Values estimated by a neural network for known or invented materials.

At the ML-r2SCAN level, triclinic magnesium antimonate (MgSb2O6) (#2) shows a valence-band hole effective mass of 3.9 m0.

At the ML-r²SCAN+rVV10 level, C16H14Br2OS2 (C2) shows a valence-band hole effective mass of 8.5 m0.

According to ML-r²SCAN+U, averaged at 300 K, triclinic Sr2CrSbO6 (#2) has an average effective mass of holes of 3.06 m0.

At the ML-r²SCAN+rVV10 level, tetragonal Rb4Ca3Br10 (#139) shows a valence-band hole effective mass of 4.7 m0.

At the ML-r2SCAN level, Ge8PAuSe7S4 (Cc) shows a valence-band hole effective mass of 2.38 m0.

According to ML-r2SCAN, monoclinic Ca8Ge11MoO32 (#5) has a valence-band hole effective mass of 27.4 m0.

At the ML-r²SCAN+rVV10 level, triclinic C15H11Cl2NOS (#2) shows a valence-band hole effective mass of 9.0 m0.

According to ML-r²SCAN+rVV10, triclinic C13H8MnF3N2O3S2 (#2) has a valence-band hole effective mass of 19.1 m0.

At the ML-r²SCAN+rVV10 level, monoclinic C5HBrClN3S (#14) shows a valence-band hole effective mass of 4.8 m0.

According to ML-r2SCAN, YRuO4 (P-1) has a valence-band hole effective mass of 5.6 m0.

At the ML-r²SCAN+U level, rhombohedral Zr6Mn2Ni3AuO20 (#146) shows a valence-band hole effective mass of 10.2 m0.

According to ML-r2SCAN, Mg2(BiO3)(BiO4) (P-1) has a valence-band hole effective mass of 6.8 m0.

At the ML-r²SCAN+rVV10 level, CsInPH (P3m1) shows a valence-band hole effective mass of 0.81 m0.

At the ML-r²SCAN+U level, triclinic CoV3(AsO4)6 (#1) shows a valence-band hole effective mass of 13.9 m0.

At the ML-r²SCAN+rVV10 level, P2S3 (Pnma) shows a valence-band hole effective mass of 1.12 m0.

At the ML-r²SCAN+rVV10 level, tetragonal K3Cd2Br5F2 (#139) shows a valence-band hole effective mass of 2.29 m0.

At the ML-r²SCAN+rVV10 level, trigonal B11F13BrO3 (#162) shows a valence-band hole effective mass of 4.7 m0.

According to ML-r²SCAN+U, tetragonal Ca4MnZnCoGe3O14 (#81) has a valence-band hole effective mass of 9.6 m0.

At the ML-r2SCAN level, triclinic La5Tl11O24 (#1) shows a valence-band hole effective mass of 3.7 m0.

According to ML-r²SCAN+rVV10, rhombohedral ZrHTeI (#160) has a valence-band hole effective mass of 0.76 m0.

According to ML-r2SCAN, NaTa4SeN6F7 (C222) has a valence-band hole effective mass of 1.31 m0.

According to ML-r2SCAN, tetragonal Ca3CdOP2 (#123) has a valence-band hole effective mass of 0.46 m0.

According to ML-r²SCAN+rVV10, triclinic GdC2H6SeBr5 (#2) has a valence-band hole effective mass of 3.8 m0.

According to ML-r²SCAN+U, triclinic SrCr(PO4)2 (#2) has a valence-band hole effective mass of 4.5 m0.